formula; space group; system; theory; remark; result
ordered Ta0.75Nb0.25As3O8; P1, No. 1; -; ML-DD-r²SCANH with spin-orbit coupling; -; predicted band-gap energy 4.46 eV
CrTlGeSe3; P2_1, No. 4; -; ML-r²SCAN+rVV10; -; K_0 33.1 GPa
Y-Pd-Mo compound Y4PdMo; F-43m, No. 216; -; ML-DFT-r2SCAN; -; ω_p 1.37 eV
Nb3Ge5Sb(0001) surface; P-3m1, No. 164; -; an ML model of the study of adsorption in HSE06+D4 (starting from r²SCAN+rVV10's structures); -; ΔE_H* (HSE06+D4) -0.02 eV
Cu on amorphous HfSiO4; -; -; ML-DFT-r2SCAN; a learned potential made the glass; work of separation with slabs frozen at the interface geometry 0.69 J m-2
ordered In0.25Ga1.75O3; P-1, No. 2; H interstitial defect; ML-DFT-HSE06; further charges may be stable; transition level ε(+/0) measured from the VBM 3.93 eV
VTi6O8 (vanadium titanium oxide); Fm-3m, No. 225; -; ML-DFT-r2SCAN; -; heat of formation -2.83 eV/atom
CuPd(110) in contact with lanthanum gallate (120) (orthorhombic perovskite type); -; -; ML-r²SCAN+rVV10 with HSE06 band edges; -; Φ_Bn 2.79 eV